These calculated values have been blurred a little, so none is exact

## α-Al2O3, Ga_Al-N_O pair
approximate HSE06 results
remark: Ga_Al–N_O(+4) may not be converged
thermodynamic charge transition level (+4/+3) from the valence band: 0.41 eV

## c-Si, Cl interstitial
approximate HSE06 results
thermodynamic charge transition level (+1/0) from the valence band: 1.22 eV

## α-quartz SiO2, As at a Si site next to a vacant Si site
approximate HSE06 results
remark: As_Si–v_Si(-1) has rearranged away from the named sites; the host may rearrange around As_Si–v_Si(-1); As_Si–v_Si(-3) may not be converged
ε(-1/-3) referenced to the valence band edge: 5.11 eV

## monoclinic ZrO2 (P21/c), Ge on Zr's site next to interstitial O
approximate HSE06 results
thermodynamic -2/-4 level above the valence band: 3.86 eV

## wurtzite AlN, Zn on Al's site next to a vacancy of N
approximate HSE06 results
location of ε(+2/+1) above the valence band edge: 1.07 eV

## wurtzite GaN (P63mc), interstitial H
approximate HSE06 results
transition level above valence band (+1/-1): 2.88 eV

## HfZrO4 (Pc), W on Hf's site next to interstitial O, an ordered alloy
approximate HSE06 results
transition level above valence band (-1/-2): 4.22 eV

## monoclinic HfO2 (P21/c), In on Hf's site next to interstitial Li
approximate HSE06 results
ε(+1/0) − E_V: 0.63 eV

## cubic Y2O3 (Ia-3), Ca on Y's site next to Ca on Y's site
approximate HSE06 results
remark: the host may rearrange around Ca_Y–Ca_Y(+1)
transition level above valence band (+1/0): 0.29 eV

## beta-Ga2O3, substitutional F on the O site and S substituting for O on neighbouring sites
approximate HSE06 results
remark: the host may rearrange around F_O–S_O(+5); F_O–S_O(+5) may not be converged
+5/+3 level, VBM-referenced: 0.77 eV

## β-Si3N4, substitutional germanium on the silicon sublattice paired with hafnium substituting for silicon
approximate HSE06 results
transition level above valence band (0/-2): 4.54 eV

## 4H-SiC (P63mc), Si_C-Ti_Si pair
approximate HSE06 results
transition level above valence band (+1/0): 0.66 eV

## cubic Sc2O3 (Ia-3), nearest-neighbour configuration of F on the O sublattice and N substituting for O
approximate HSE06 results
position of the +1/0 level above the VBM: 2.09 eV